Estimates, from a fitted model

For each compound: ML-estimated band gap energy [electron volts]; ML-estimated Young's modulus [gigapascals]; ML-estimated mean atomic volume [Å^3]; ML-estimated static dielectric constant
La6Ge4S17 is 2.7 66 24 14.6
ZrS1.92Se0.08 is 1.7 62 23 30.7
BrHoO is 5.6 69 19.9 12.8
CeNaSe3 is 1.6 41.3 27 14.4
monoclinic germanium antimonide (C2/m, no. 12) is 0.71 52 27 17.4
CdTe6O13 is 3.7 59 15.0 18.7
YbY2Rb6Cl15 is 3.9 23.1 32 6.0
dichlorotrisulfane is 2.8 12.0 27 5.2